- Sc4CuRu2In (R-3m): ML-r²SCAN R(633 nm) 41.8 %
- Li2MgTiO4 (I-4m2): ML-r2SCAN+rVV10 shifted to the HSE06 gap optical constant n at 589 nm 2.09
- Mg6Ga2Ta (Pm): ML-r²SCAN ε_2 at 0.5 eV excluding the intraband (Drude) term 79
- Re3Ti4O12 (R-3): ML-r²SCAN magnitude of the spin polarisation P at the Fermi energy 44.2 %
- I4/mcm W2B(211) on C2/m Nb2Se(001): ML-r2SCAN+rVV10 contact potential difference V_CPD 1.29 eV
- AgZn2InSe4 (I-42m), neutral selenium-site vacancy (V_Se), Se-rich limit: ML-r²SCAN change in net magnetisation 0.00 Bohr magnetons
- Y3SnS2 (Immm): ML-r2SCAN+rVV10 fraction of daylight transmitted by a 10-nm-thick film 42.4 %
- Gd3YW4O16 (I4_1/amd): ML-r2SCAN+U estimated direct-gap volume deformation potential a_V 1.39 eV